# A fitted model's guesses for known or invented materials (not calculations)

Calculations on the AlAs0.5Sb0.5/In0.125Ga0.875As0.5625P0.4375 interface grown on GaAs(001) with ML-HSE06 + spin-orbit coupling yield an estimated bandgap of AlAs0.5Sb0.5 of 1.15 eV. With ML-HSE06 + spin-orbit coupling, we obtain for AlP0.5625Sb0.4375/Hg0.25Cd0.75S on GaSb(001) an estimated bandgap of AlP0.5625Sb0.4375 of 0.97 eV. With ML-HSE06 + spin-orbit coupling, we obtain for the Si0.75Ge0.25/Si0.8125Ge0.0625Sn0.125 interface grown on GaAs(110) an estimated bandgap of Si0.75Ge0.25 of 0.87 eV. With ML-HSE06 + spin-orbit coupling, we obtain for the Al0.375Ga0.625As0.8125P0.1875/In0.3125Al0.25Ga0.4375P interface grown on GaAs(001) an estimated bandgap of Al0.375Ga0.625As0.8125P0.1875 of 1.90 eV. With ML-HSE06 + spin-orbit coupling, we obtain for AlAs0.375Sb0.625/GaAs0.3125Sb0.6875 on InP(001) an estimated bandgap of AlAs0.375Sb0.625 of 1.40 eV. With ML-HSE06 + spin-orbit coupling, we obtain for In0.4375Ga0.5625As0.625P0.375/Al0.8125Ga0.1875As0.3125P0.6875 on GaAs(001) an estimated bandgap of In0.4375Ga0.5625As0.625P0.375 of 1.20 eV. With ML-HSE06 + spin-orbit coupling, we obtain for Si0.28125Ge0.71875/Ge on Si0.3125Ge0.6875(001) an estimated bandgap of Si0.28125Ge0.71875 of 0.92 eV. With ML-HSE06 + spin-orbit coupling, we obtain for the Al0.375Ga0.625As/Sn interface grown on InP(001) an estimated bandgap of Al0.375Ga0.625As of 1.17 eV.